Formula  Symmetry  System  Functional  Remark  Result
Al2O3 with an In3Mo overlayer  -  -  ML-r2SCAN  a learned potential made the glass  unrelaxed work of separation 0.46 J/m²
Ir4Re3Ga8Al9  P1  -  ML-r2SCAN  -  electronic permittivity 19.9
Ta2O2N  P1  (001) facet  ML-r2SCAN  -  adsorption energy of CO by r2SCAN -1.57 eV
ScBiY2S6  Ibca  -  ML-r2SCAN  without LO-TO splitting  top optical phonon 332 cm⁻¹
TiN(001)/ZnTiO3(0001)  -  -  ML-r²SCAN+rVV10 with HSE06 band edges  -  electron barrier 0.82 eV
Sn21Ni8In3AlLa7  I4mm  (100) facet  an ML model of the study of adsorption in HSE06+D4 (starting from r²SCAN's structures)  -  adsorption energy of HCOO by HSE06+D4 -2.86 eV
Rh4AsI  R-3m  -  ML-r2SCAN  -  estimated band gap 0.00 eV
amorphous silicon aluminum titanium oxynitride (Si0.46Al0.43Ti0.11O1.046N0.492)  -  -  an ML model of a learned potential  -  density 2.86 g/cm³